Estimates, from a fitted model

Columns: ML-estimated thermal conductivity λ [W/(m K)]; ML-estimated formation enthalpy [eV/atom]; ML-estimated shear modulus [gigapascals]; ML-estimated polycrystalline Young's modulus [GPa]
C7H6Te5 (P-1, No. 2), 3.12, 0.33, 6.3, 16
BaSrBiSe3F, 0.67, -1.95, 22.8, 57
Sm2Eu2Bi2S4O5, 1.68, -2.41, 37.5, 100
GeCoTe3, 1.60, -0.19, 17.8, 46
As3PO6, 2.35, -1.63, 14.1, 34
NaGa5S8, 1.97, -1.02, 19.5, 51
Ba3Ge2Te7, 0.62, -1.07, 11.2, 29
Dy2Zr2O7, 1.94, -3.83, 92, 230
KInBi, 1.54, -0.34, 10.7, 27
YI3O12 (P63/m, No. 176), 2.64, -0.77, 22.2, 56
TlAg5Te3, 0.204, -0.17, 12.0, 32
Hf3Co3Sb4, 4.66, -0.62, 79, 200
NbFeSn, 8.0, -0.15, 66, 180
SnSiS4, 2.31, -0.64, 13.0, 32
Cs3Bi2Br6Cl3 (P-3m1, No. 164), 0.225, -1.45, 7.2, 18
ZnAgBi, 20.3, -0.01, 15.3, 43